Surrogate-model predictions

{"formula": "bixbyite In2O3", "sg": "Ia-3", "case": "1NN complex of an extra H atom between lattice sites with one N atom in an interstitial position", "xc": "ML-HSE06", "binding energy of the pair in charge state +4 [eV]": -0.74}
{"formula": "monoclinic ZrO2", "case": "complex of Nb replacing a Zr atom and substitutional W on the Zr sublattice", "xc": "ML-estimated HSE06", "pair binding energy for a Fermi level at the conduction band's bottom [eV]": -0.08}